Surrogate-model predictions

α-quartz SiO2, substitutional selenium on the oxygen sublattice beside a gallium atom occupying a silicon site | surrogate HSE06 (remark: shallow levels aren't counted) | transition level above valence band (0/-1): 3.17 eV
diamond cubic Si (Fd-3m), arsenic in place of one silicon atom paired with germanium at a silicon site | estimated HSE06 | binding energy at E_F = the conduction band's bottom: -0.01 eV
zinc-blende ZnS, Y interstitial, q = +3 | ML-predicted HSE06 | migration enthalpy: 1.49 eV
β-Ga2O3, Ta atom occupying a Ga site beside Be on the Ga site | surrogate HSE06 (remark: shallow levels aren't counted) | E(+1/0) − E_VBM: 3.81 eV
bulk 2H-MoS2, Be_Mo-Ga_S complex | surrogate HSE06 | neutral-state association energy: 2.03 eV
rhombohedral LaAlO3, Zn on Al's site next to Zn on La's site | ML-estimated HSE06 (remark: shallow levels aren't counted) | -1/-2 level below the conduction band minimum: 4.35 eV
wurtzite GaN, Li_Ga-V_Ga pair | estimated HSE06 (remark: shallow levels aren't counted) | (0/-1) level measured from the valence band maximum: 1.27 eV
baddeleyite-type HfO2, K replacing a Hf atom next to an extra, interstitial Co atom | ML-predicted HSE06 | neutral complex dissociation energy: 6.24 eV
zinc-blende InP, Be_In-Na_In complex | ML-estimated HSE06 (remark: shallow levels aren't counted) | ε(0/-1) − E_V: 0.18 eV
rhombohedral LiTaO3, Sb interstitial in the +3 charge state | ML-r2SCAN | hopping barrier for long-range diffusion: 2.07 eV
hexagonal La2O3, complex of a single Cl interstitial and the Al_La substitutional defect at nearest-neighbour separation | surrogate HSE06 (remark: shallow levels aren't counted) | transition level above valence band (+2/+1): 0.75 eV
α-Al2O3 (R-3c), Mg on Al's site next to S on O's site | surrogate HSE06 (remark: shallow levels aren't counted) | thermodynamic charge transition level (0/-1) from the valence band: 2.42 eV
hexagonal BN, Be_B-K_i complex | ML-estimated HSE06 | binding energy (attraction positive) for Be_B(-1) + K_i(+1) → Be_B–K_i(0): 1.66 eV
hafnon (HfSiO4), Lu on Hf's site next to Te on O's site | ML-HSE06 (remark: shallow levels aren't counted) | transition level below conduction band (+5/+4): 7.22 eV
monoclinic ZrO2, O substituting for Zr immediately neighbouring Si occupying one Zr site | surrogate HSE06 (remark: shallow levels aren't counted) | +2/+1 level relative to the VBM: 1.16 eV
2H-WS2 (P63/mmc), Cl_S-Se_S pair | estimated HSE06 | fixed-charge binding energy for Cl_S(0) + Se_S(0) → Cl_S–Se_S(0): -0.04 eV
C (Fd-3m), Ni migration by the interstitial mechanism, diamond-cubic, charge +2 | ML-predicted HSE06 | activation energy for migration: 1.14 eV
zinc-blende GaP, nearest-neighbour pair of the Cu_i defect and C substituting for Ga | ML-predicted HSE06 | energy lowering upon pairing, C_Ga(-1) + Cu_i(0) → C_Ga–Cu_i(-1): 1.62 eV
bixbyite In2O3 (Ia-3), Zn-on-In substitution in the first coordination shell of the V_In defect | ML-estimated HSE06 | energy released by the reaction Zn_In(-1) + v_In(0) → Zn_In–v_In(-1): 0.5 eV
wurtzite AlN (P63mc), Sn on the Al site next to a vacancy on the N site | ML-HSE06 | binding energy (positive if they attract) (between neutral defects): 3.15 eV
zinc-blende GaAs, nearest-neighbor pair of an extra, interstitial C atom and Cd on the Ga site | ML-HSE06 | stabilization energy of the pair in Cd_Ga(-1) + C_i(+2) → Cd_Ga–C_i(+1): 0.99 eV
rock-salt MgO, C atom occupying a Mg site paired with the O vacancy | ML-predicted HSE06 (remark: shallow levels aren't counted) | transition level above valence band (+3/+2): 2.76 eV
wurtzite ZnO, Nb atom occupying a Zn site next to S at an O site | ML-HSE06 | defect-pair binding energy for Nb_Zn(+1) + S_O(0) → Nb_Zn–S_O(+1): 0.01 eV
BeO, As on interstitial sites with charge +1, wurtzite | surrogate r2SCAN | hopping barrier for long-range diffusion: 1.35 eV